| compound | space group | case | theory | remark | result |
|---|---|---|---|---|---|
| 84.4SiO₂·11.5GeO₂·4.2Y₂O₃ glass | - | - | ML-r2SCAN meta-GGA | a learned potential made the glass | static dielectric constant 4.74 |
| Fm-3m MgO(100) on Ibam Na3AgO2(001) | - | - | ML-r2SCAN+rVV10 with HSE06 band edges | - | barrier height for holes going from MgO to Na₃AgO₂ -1.50 eV |
| copper antimony diselenide | Pnma | tin dopant on an antimony site (Sn_{Sb}) | ML-r2SCAN+rVV10 with HSE06 band edges | further charges may be stable | transition level ε(0/−) measured from the VBM 0.01 eV |
| scandium niobate | P2/c | arsenic dopant on an oxygen site (As_{O}), defect formation energy minimized over growth conditions | ML-r2SCAN with HSE06 band edges | further charges may be stable | E_form (EF at midgap) 2.94 eV |
| manganese sesquioxide | Pbcn | nitrogen dopant on an oxygen site (N_{O}) | ML-r2SCAN with HSE06 band edges | further charges may be stable | transition level ε(0/−) measured from the VBM 1.20 eV |
| ThTaN₃ (thorium tantalum nitride) | R3c | (11-20) surface | ML-r2SCAN meta-GGA | - | specific surface energy 1.67 J m⁻² |
| IGe2Se | P4/mmm | (110) surface | ML-DFT (PBEsol) | - | WF 4.32 eV |
| Pt(C₂O₄)(OH)₂ | C2/c | - | ML-HSE06 hybrid DFT | - | optical dielectric constant 3.07 |
| CoSr₂VF₈ (cobalt strontium vanadium fluoride) | P2/m | - | ML-HSE06 hybrid DFT | - | predicted E_gap 3.21 eV |
| (105) Al1 Gd3 Mg1 N2 O10 Si3 surface | I4₁/a | - | ML-r2SCAN meta-GGA | - | specific surface energy 1.70 J m⁻² |
| SrAl/amorphous ZrO₂ | - | - | ML-r2SCAN meta-GGA | a learned potential made the glass | W_sep (unrelaxed) 2.58 J m⁻² |
| MgZnS₂ (magnesium zinc sulfide) | Cm | magnesium on the zinc site (Mg_{Zn}), defect formation energy minimized over growth conditions | ML-r2SCAN+rVV10 with HSE06 band edges | further charges may be stable | E_form (EF at midgap) -0.01 eV |
| Ag1 In2 Li1 S1 Se3 | P2₁ | - | ML-GW (G₀W₀@r2SCAN) | - | predicted E_gap 2.11 eV |
| Ga(010)/diamond-structured C(111) interface | - | - | ML-r2SCAN+rVV10 with HSE06 band edges | - | Schottky barrier height for electrons 3.90 eV |
| (101) silver indium sulfide surface | P-4 | from the bulk band edges | ML-HSE06 hybrid DFT | - | ionization potential 6.41 eV |
| barium orthogermanate | P321 | absolute temperature 300 K | ML-r2SCAN meta-GGA | - | isotopically pure κph 1.39 W/mK |
| V₂C(010) [Pbcn] grown on SrCaSn(001) [Pnma] | - | - | ML-r2SCAN+rVV10 | this method failed a lab check | work per unit area to separate the interface into two free surfaces 2.04 J m⁻² |
| Th(SeO3)2 | P21/c | - | ML-r2SCAN meta-GGA | - | predicted E_gap 4.63 eV |
| 2L-Zr₂PS₂ | - | - | ML-r2SCAN+rVV10 | this method failed a lab check | energy per unit area required to separate the layers 0.327 J m⁻² |
| Cl1 Cr2 I1 Se2 | Pmm2 | - | ML-r2SCAN+rVV10 | - | hole effective mass mp* 0.49 mₑ |
| ytterbium tantalate | P-43m | - | ML-HSE06 hybrid DFT | - | predicted E_gap 4.67 eV |
| interface of HgₓCd₁₋ₓS (x = 0.4375) with ZnₓHg₁₋ₓSe (x = 0.6875), pseudomorphic on GaAs(001) | - | - | ML-HSE06 + spin-orbit coupling | this method failed a lab check | barrier height for holes going from Hg₀.₄₃₇₅Cd₀.₅₆₂₅S to Zn₀.₆₈₇₅Hg₀.₃₁₂₅Se -0.48 eV |
| V-Co-Ir-Rh compound V₅Co₂Ir₅Rh₄ | Fm-3m | - | ML-r2SCAN meta-GGA | - | rigidity modulus 138 GPa |
| Br2 Cl1 Cs1 Pb1 | P4/mbm | - | ML-r2SCAN+rVV10 | - | rigidity modulus 9.3 GPa |
| Ti₂₅Mo₅N₂₉ (titanium molybdenum nitride) | P4 | - | ML-r2SCAN meta-GGA | - | predicted E_gap 0.00 eV |
| LaOBr(001) [P4/nmm]/HfO₂(10-1) [P2₁/c] interface | - | - | ML-r2SCAN+rVV10 with HSE06 band edges | - | barrier height for holes going from LaOBr to HfO₂ -0.65 eV |
| SnO₂(100) [P4₂/mnm]/RbLaO₂(10-14) [R-3m] interface | - | - | ML-r2SCAN+rVV10 with HSE06 band edges | - | barrier height for holes going from SnO₂ to RbLaO₂ -2.54 eV |
| (001) B2 Cl1 N1 O2 surface | I4/mmm | from the bulk band edges | ML-r2SCAN meta-GGA | - | ionization potential 7.63 eV |
| interface of SrZrₓTi₁₋ₓO₃ (x = 0.5) with PbSnO₃, pseudomorphic on SrTiO₃(001) | - | - | an ML model of a dielectric-dependent hybrid + spin-orbit coupling | this method failed a lab check | barrier height for electrons going from SrZr₀.₅Ti₀.₅O₃ to PbSnO₃ -0.70 eV |
| Ge₂₄As₂₃Te₃₄Se₁₉ glass | - | - | ML-r2SCAN+D3 | a learned potential made the glass | ΔEf 0.03 eV per atom |
| Ta-Al-Zn-Sn compound Ta₂AlZn₂Sn₄ | Cc | - | ML-r2SCAN meta-GGA | - | predicted E_gap 0.00 eV |
| GaP(100) covered by WSi₂ | - | - | ML-r2SCAN meta-GGA | - | specific interface energy γi 1.91 J m⁻² |